{"compound": "monoclinic Zn2AgSn", "space_group": "P21/m", "method": "ML-r2SCAN", "atomisation energy per atom including spin-orbit effects [eV atom⁻¹]": 2.15}
{"compound": "tetragonal Ta2RhZn", "space_group": "P4/mmm", "method": "ML-r2SCAN", "atomisation energy per atom including spin-orbit effects [eV atom⁻¹]": 5.70}
{"compound": "tetragonal VCo2Ga3", "space_group": "P4/mmm", "method": "ML-r2SCAN", "atomisation energy per atom including spin-orbit effects [eV atom⁻¹]": 3.90}
{"compound": "orthorhombic Sc6PtGa2", "space_group": "Immm", "method": "ML-r2SCAN", "atomisation energy per atom including spin-orbit effects [eV atom⁻¹]": 4.54}
{"compound": "PbLa3I3", "space_group": "I4132", "method": "ML-r2SCAN+rVV10", "atomisation energy per atom including spin-orbit effects [eV atom⁻¹]": 3.98}
{"compound": "Cu5AgAl6", "space_group": "Cmmm", "method": "ML-r2SCAN", "atomisation energy per atom including spin-orbit effects [eV atom⁻¹]": 3.81}
{"compound": "monoclinic MnZn7Cr4Cu6Rh6", "space_group": "P2/m", "method": "ML-r2SCAN", "atomisation energy per atom including spin-orbit effects [eV atom⁻¹]": 3.69}
{"compound": "tetragonal Ba3Rh4Si16", "space_group": "P42/n", "method": "ML-r2SCAN", "atomisation energy per atom including spin-orbit effects [eV atom⁻¹]": 4.84}
{"compound": "orthorhombic ordered Ba0.5Ca0.5PbO3", "space_group": "Pmc21", "method": "ML-r2SCAN", "atomisation energy per atom including spin-orbit effects [eV atom⁻¹]": 4.33}
{"compound": "orthorhombic UO2(NO3)2·6H2O", "space_group": "Cmc21", "method": "ML-r2SCAN+rVV10", "atomisation energy per atom including spin-orbit effects [eV atom⁻¹]": 4.09}
{"compound": "monoclinic Sr11Os4O24", "space_group": "C2/c", "method": "ML-r2SCAN", "atomisation energy per atom including spin-orbit effects [eV atom⁻¹]": 5.40}
{"compound": "monoclinic VZn2Ga4W", "space_group": "C2/m", "method": "ML-r2SCAN", "atomisation energy per atom including spin-orbit effects [eV atom⁻¹]": 3.34}
{"compound": "rhombohedral Y8CoSn10Ru3", "space_group": "R-3c", "method": "ML-r2SCAN", "atomisation energy per atom including spin-orbit effects [eV atom⁻¹]": 4.58}
{"compound": "orthorhombic Cr2Ga3CuGe3", "space_group": "Cmcm", "method": "ML-r2SCAN", "atomisation energy per atom including spin-orbit effects [eV atom⁻¹]": 3.36}
{"compound": "C14H11ClN2O", "space_group": "P-1", "method": "ML-r2SCAN+rVV10", "atomisation energy per atom including spin-orbit effects [eV atom⁻¹]": 5.15}
{"compound": "triclinic C12H12N2O16Fe2", "space_group": "P-1", "method": "ML-r2SCAN+rVV10", "atomisation energy per atom including spin-orbit effects [eV atom⁻¹]": 5.05}
{"compound": "Ag3TaS4", "space_group": "P-43m", "method": "ML-r2SCAN+rVV10", "atomisation energy per atom including spin-orbit effects [eV atom⁻¹]": 4.24}
{"compound": "tetragonal V4Ga2N", "space_group": "I4/mmm", "method": "ML-r2SCAN", "atomisation energy per atom including spin-orbit effects [eV atom⁻¹]": 4.72}
{"compound": "Ti2Ta5Fe", "space_group": "I4/mmm", "method": "ML-r2SCAN", "atomisation energy per atom including spin-orbit effects [eV atom⁻¹]": 6.40}
{"compound": "orthorhombic Zr6Co13Ge6Pd3Pt6", "space_group": "Cmm2", "method": "ML-r2SCAN", "atomisation energy per atom including spin-orbit effects [eV atom⁻¹]": 5.22}
{"compound": "tetragonal Zr5Ni11", "space_group": "P4mm", "method": "ML-r2SCAN", "atomisation energy per atom including spin-orbit effects [eV atom⁻¹]": 5.28}
{"compound": "tetragonal La4Mn8Pt3Rh4W", "space_group": "P4mm", "method": "ML-r2SCAN", "atomisation energy per atom including spin-orbit effects [eV atom⁻¹]": 4.83}
{"compound": "cubic BaEu3Mn6Bi4Se4", "space_group": "P-43m", "method": "ML-r2SCAN", "atomisation energy per atom including spin-orbit effects [eV atom⁻¹]": 3.40}
{"compound": "La10Y12Sc6Co5Sn3", "space_group": "P42/mmc", "method": "ML-r2SCAN", "atomisation energy per atom including spin-orbit effects [eV atom⁻¹]": 4.22}